amorphous Sn₀.₈₉Zr₀.₁₁O₂
functional: ML-r2SCAN+rVV10
remark: a learned potential made the glass
Young's modulus: 129 GPa